BiNpB<sub>3</sub>P<sub>4</sub>S<sub>18</sub> (P-1); ML-HSE06; predicted band gap: 2.29 eV